formula; space group; case; method; solution energy referenced to the solute's elemental chemical potential [eV]
iridium (Ir); #225; dilute Se solute; ML-r²SCAN; 2.83
body-centered cubic wolfram; -; dilute Pd solute; ML-r²SCAN; 1.48